Estimates, from a fitted model

# ML-estimated static dielectric constant; ML-estimated volume per atom [Å³]; ML-estimated Debye temperature [K]
Sr2EuTaO6 28.7 14.4 386
Cs3Na6MoP12N25 9.1 13.6 506
Ca2ZnSeO6 13.4 11.6 471
AlH6O4F 5.3 8.3 507
CuSi2(BO4)2 [Pnma, no. 62] 5.5 10.5 635
Ba2HoNbNd0.018O4.8288S1.2072 33.4 17.1 357
Cs2W2S3O16 10.3 15.9 239
Sm2S2O 18.6 20 297
Ti0.47Mg0.53N [Fm-3m, no. 225] 68 10.2 725
Gd2CaO4 22.2 14.4 389
EuLuO3 20.1 13.9 378
MnCuTeO6 14.7 10.5 499
PtS0.8O1.2 11.2 14.9 254
PrBiO3 33.0 16.0 277
YTiNbO6 25.2 12.0 522
La2MnCuO6 23.5 11.8 390
AgSbIrWO8 15.9 12.1 348
Na3Al2SbP2 14.3 24 287
SmVS4 13.0 22 270